At the ML-r²SCAN level, LaTiO2(001) surface (P4/mmm) shows an adsorption energy of NH3 by r2SCAN of -0.91 eV. At the ML-RPBE level, Ta2SiC(10-12) surface (P63/mmc) shows an adsorption energy of OH by RPBE of -1.81 eV. According to ML-r²SCAN, the (001) surface of YFe3 (Pnma) has an adsorption energy of CO by r2SCAN of -2.55 eV. According to ML-RPBE, Sc5Al2V3B6Ir4(113) surface (Cmmm) has an adsorption energy of O by RPBE of -2.51 eV. At the ML model of the study of adsorption in HSE06 (starting from r2SCAN's structures) level, Mg27Zr3Ti10MnRh5(110) surface (P-1) shows an adsorption energy of N by HSE06 of -2.11 eV. According to ML-RPBE, ZrMn(BO3)2(01-12) surface (R-3) has an adsorption energy of H by RPBE of 1.28 eV. At the ML-RPBE level, the (102) surface of Ba9Ra3Te4Se8 (I212121) shows an adsorption energy of O by RPBE of 1.08 eV. According to ML-RPBE, KIn6As5Te2(114) surface (P-4m2) has an adsorption energy of O by RPBE of 1.00 eV. According to ML-RPBE, TaOSCl7(100) surface (Pnma) has an adsorption energy of O by RPBE of 2.82 eV. At the ML-RPBE level, Y4CNS2(01-12) surface (P-3m1) shows an adsorption energy of S by RPBE of -2.29 eV. According to ML-r²SCAN, the (001) surface of GaAl3P4 (I-42m) has an adsorption energy of H by r2SCAN of 0.27 eV. At the ML-r²SCAN level, SbN(01-12) surface (R-3m) shows an adsorption energy of H by r2SCAN of 0.02 eV. At the ML model of the study of adsorption in HSE06+D4 (starting from r2SCAN's structures) level, Ti3Sn2N2(111) surface (Fm-3m) shows an adsorption energy of H by HSE06+D4 of -0.39 eV. According to ML-RPBE, the (111) surface of OsO2 (Pa-3) has an adsorption energy of O by RPBE of 1.29 eV. According to ML-r²SCAN, LaYPd2(150) surface (Cmcm) has an adsorption energy of O by r2SCAN of -2.77 eV. At the ML model of the study of adsorption in HSE06 (starting from r2SCAN's structures) level, FeAsZn(101) surface (Pnma) shows an adsorption energy of NH3 by HSE06 of -0.72 eV. According to an ML model of the study of adsorption in HSE06 (starting from r2SCAN's structures), RbLiBi2O6(10-1) surface (P21/c) has an adsorption energy of OH by HSE06 of 1.13 eV. At the ML model of the study of adsorption in HSE06 (starting from r2SCAN's structures) level, the (101) surface of Sr3GaO5 (I4/mcm) shows an adsorption energy of H by HSE06 of -3.02 eV. At the ML-RPBE level, SrPd3P2(001) surface (C2/m) shows an adsorption energy of O by RPBE of -0.59 eV. At the ML-RPBE level, LuMo(PO4)3(001) surface (P21/c) shows an adsorption energy of CO by RPBE of -0.48 eV. According to ML-RPBE, Ni12Mo3Pd4WAu16(100) surface (Aea2) has an adsorption energy of H by RPBE of 0.06 eV. At the ML model of the study of adsorption in HSE06 (starting from r2SCAN's structures) level, TeV2O6(110) surface (P-1) shows an adsorption energy of OH by HSE06 of 0.95 eV. At the ML-r²SCAN level, SrRh2Bi2(001) surface (I4/mmm) shows an adsorption energy of H by r2SCAN of 0.02 eV. At the ML-RPBE level, the (133) surface of Y2InTe4 (Fmmm) shows an adsorption energy of N by RPBE of 0.78 eV. According to ML-r²SCAN, Sr3Cr2MoO9(10-10) surface (P63/mmc) has an adsorption energy of F by r2SCAN of -1.67 eV. According to ML-RPBE, Co3NaO(110) surface (P4/mmm) has an adsorption energy of N by RPBE of -0.26 eV. At the ML-RPBE level, Sc2Au2NbN(0001) surface (P-3m1) shows an adsorption energy of H by RPBE of 0.19 eV. At the ML model of the study of adsorption in HSE06 (starting from r2SCAN+rVV10's structures) level, the (001) surface of In2AlBi3 (I-4m2) shows an adsorption energy of HCOO by HSE06 of -0.70 eV. At the ML-BEEF-vdW, on RPBE's structures level, the (100) surface of LaPd5Si3 (Cmcm) shows an adsorption energy of O by BEEF-vdW of -1.39 eV. At the ML-RPBE level, BaCoP2O7(001) surface (P-1) shows an adsorption energy of H by RPBE of 1.10 eV. At the ML model of the study of adsorption in HSE06 (starting from r2SCAN's structures) level, Ti2Sb(216) surface (Pnma) shows an adsorption energy of O by HSE06 of -3.33 eV. At the ML model of the study of adsorption in HSE06+D4 (starting from r2SCAN+rVV10's structures) level, the (110) surface of Ge5TeSe4 (Cm) shows an adsorption energy of CO by HSE06+D4 of -0.25 eV.